P63/mmc Sc2O2S(0001) on Cmce Ta3I7(001) was studied in ML-r2SCAN+rVV10 (remark: this method failed a lab check), where its work of interfacial separation equals 0.14 J/m².